Formula & Space group & Theory & Drude plasma frequency [eV] \\
\hline
HfTi2NbN4 & P2/m & ML-r2SCAN & 7.11 \\
Ba6Sc2Au & P4_2nm & ML-r2SCAN+rVV10 & 1.43 \\
RhNi4Si3 & I4/mmm & ML-r2SCAN & 3.85 \\
Sc3Fe2W4 & C2/m & ML-r2SCAN & 2.35 \\
La2LiAuSn2 & P3m1 & ML-r2SCAN & 0.82 \\
CoCu3Al6 & P-3m1 & ML-r2SCAN & 4.84 \\
Al10Sb6As4Pt5 & Ibam & ML-r2SCAN & 2.31 \\
Pr3Mg9InBi6Pd5 & Pm & ML-r2SCAN+rVV10 & 2.32 \\